A neutral In vacancy in BiNi2InP2O10 [P21/m] (In-rich) was studied in ML-r2SCAN+U, where its formation energy E_f equals 8.66 eV.
Within ML-hybrid DFT (HSE06), PdMnO4 [C2/c] is found to have an estimated E_g of 2.40 eV.
Within ML-hybrid DFT (HSE06), the H interstitial in orthorhombic ordered Mg0.25Zn0.75O [Pmn2_1, No. 31] (remark: further charges may be stable) is found to have an ε(1+/0) − E_v of 3.18 eV.
rhombohedral Hf4ZnC2Bi2 [R3m, No. 160] was studied in ML-DFT (r2SCAN), where its estimated E_g equals 0.00 eV.
Within ML-r2SCAN+rVV10, the rhombohedral ErKTe2 (10-17) surface [R-3m, No. 166] (from the bulk band edges) (remark: 4f levels left out) is found to have an ionization energy of 4.41 eV.
the orthorhombic Ti4GeN2 (130) surface [Cmcm, No. 63] was studied in an ML model of the study of adsorption in HSE06 (starting from r2SCAN's structures), where its ΔE_ads(H2O) at the HSE06 level equals -1.13 eV.
Within ML-r2SCAN+rVV10, 1L PbI2 in contact with TaN(110) is found to have a work of separation without relaxation of 2.37 J/m2.
the orthorhombic Al3MoSi4 (101) surface [Pnma, No. 62] was studied in ML-DFT-PBEsol, where its electron work function equals 4.43 eV.
Zinc dissolved at low concentration in face-centered cubic palladium was studied in ML-DFT (r2SCAN), where its solution energy relative to the elemental solute equals -1.49 eV.
the Nb3B4(001)/RbBr(100) interface was studied in ML-r2SCAN+rVV10 (remark: this method failed a lab check), where its separation work equals 0.51 J/m2.
Within ML-DFT (r2SCAN), non-crystalline Si0.39B0.35P0.26O1.955 (remark: a learned potential made the glass) is found to have a zero-frequency dielectric constant of 4.01.
Within ML-r2SCAN+rVV10 with HSE06 band edges, O vacancy in Ra5P2O2 [Ima2] (in the growth that favours it most) (remark: further charges may be stable) is found to have a defect formation energy at mid-gap of 0.06 eV.